Predictions of a model fitted to DFT for known or invented materials:

According to ML-r²SCAN+rVV10, Ga2TeSe4 in I4/m (at 300 K) has a heat-capacity-weighted anharmonic phonon linewidth as a percentage of frequency of 1.3.